# Properties predicted by machine learning

[ML-r2SCAN+rVV10] Sb (space group R-3m), dilute Ca solute: heat of solution ΔH_sol from the pure element = -1.09 eV
[ML-r²SCAN] tetragonal Cu2InGaS4 (space group I-42m, tetragonal), (001) facet: E_surf = 0.40 J m-2